Calculated results with some random noise added

* W (wolfram) [Im-3m], diffusion of the Co_W-V_W complex, bcc: approximate r²SCAN migration barrier for 3D percolation 1.77 eV